Machine-learning estimates, not calculations

Re(0001) on a rhombohedral oxyfluoride-structured YOF(0001) substrate / surrogate r2SCAN+rVV10 (remark: this method failed a lab check: a work of adhesion's change between two substrates) / interfacial cleavage energy 0.54 J/m^2
Pb(001) on HfO2(001) (baddeleyite structure) / surrogate r2SCAN+rVV10 (remark: this method failed a lab check: a work of adhesion's change between two substrates) / interfacial cleavage energy 0.53 J/m^2
TaN(10-10) [P-6m2]/CuAl(001) interface / surrogate r2SCAN+rVV10 / work of separation (WoS) 2.59 J/m^2
CoSi2(110)/CuRhO2(10-14) interface / surrogate r2SCAN+rVV10 (remark: this method failed a lab check: work of separation) / work of separation (WoS) 3.19 J/m^2
Os(10-10)/Cr3C(010) interface / surrogate r2SCAN+rVV10 / work of separation (WoS) 7.6 J/m^2
Ag(001) on RuSi(110) (caesium chloride structure) / surrogate r2SCAN+rVV10 (remark: this method has passed no lab check, and failed one on pairs that react) / interfacial cleavage energy 2.33 J/m^2
C2/m Al2O3(100) on Cmcm AgCuS(010) / surrogate r2SCAN+rVV10 / work of separation (WoS) 0.31 J/m^2
P63/mmc Mg(0001) on R-3m TlErS2(0001) / surrogate r2SCAN+rVV10 (remark: this method failed a lab check: work of separation) / work of separation (WoS) 0.33 J/m^2
Mg(10-10)/Ho(0001) interface / surrogate r2SCAN+rVV10 / work of separation (WoS) 1.92 J/m^2
Bi2Ru2O7(110)/ZrS(001) interface / surrogate r2SCAN+rVV10 / work of separation (WoS) 2.19 J/m^2
Nb(110) on a bismite-structured Bi2O3(010) substrate / surrogate r2SCAN+rVV10 (remark: this method failed a lab check: a work of adhesion's change between two substrates) / interfacial cleavage energy 2.14 J/m^2
F-43m GaSb(111)B on P63/mmc MoSe2(0001) / surrogate r2SCAN+rVV10 / work of separation (WoS) 0.25 J/m^2
Fddd TiGe2(010) on R-3m B(10-11) / surrogate r2SCAN+rVV10 (remark: this method failed a lab check: work of separation) / work of separation (WoS) 3.31 J/m^2
Nb3Au(110)/Re(0001) interface / surrogate r2SCAN+rVV10 / work of separation (WoS) 5.12 J/m^2
cubic La2O3(110)/CaZrO3(001) interface / surrogate r2SCAN+rVV10 / work of separation (WoS) 1.56 J/m^2
HfB2(0001)/K(100) interface / surrogate r2SCAN+rVV10 / work of separation (WoS) 1.19 J/m^2
Ir(111)/LaZn(100) interface / surrogate r2SCAN+rVV10 / work of separation (WoS) 4.12 J/m^2
Zn(0001) on a C40-structured TaSi2(10−11) substrate / surrogate r2SCAN+rVV10 (remark: this method has passed no lab check, and failed one on pairs that react) / interfacial cleavage energy 2.13 J/m^2
P4/mmm FePd(101) on I4/m Ga2Te5(100) / surrogate r2SCAN+rVV10 (remark: this method failed a lab check: work of separation) / work of separation (WoS) 1.45 J/m^2
TiAlN2(001) [rock salt (100)]/ZrW2(111) interface / surrogate r2SCAN+rVV10 / work of separation (WoS) 3.51 J/m^2
hexagonal Co(0001)/Pd13Te3(111) interface / surrogate r2SCAN+rVV10 / work of separation (WoS) 2.9 J/m^2
Ru(0001)/CaAg(010) interface / surrogate r2SCAN+rVV10 / work of separation (WoS) 2.53 J/m^2
Fm-3m Ag(110) on P-3m1 ThCu2P2(10-11) / surrogate r2SCAN+rVV10 (remark: this method failed a lab check: work of separation) / work of separation (WoS) 1.31 J/m^2
Cmcm YSi(010) on Pnma Pt3Ge2(001) / surrogate r2SCAN+rVV10 / work of separation (WoS) 2.3 J/m^2